Estimated by a model fitted to DFT

| compound | space group | system | theory | result |
|---|---|---|---|---|
| 4H-SiC | P63mc | Cl on C's site next to Ti on Si's site | estimated HSE06 | pair binding energy (energy cost of separating the pair) for (Cl(C)–Ti(Si))^{+2} formed from Cl(C)^{+2} + Ti(Si)^{0} 1.46 eV |
| HfO2 | Pca21 | Mg on Hf's site next to W on Hf's site | ML-predicted HSE06 | pair binding energy (energy cost of separating the pair) for (Mg(Hf)–W(Hf))^{-8} formed from Mg(Hf)^{-2} + W(Hf)^{-6} -1.34 eV |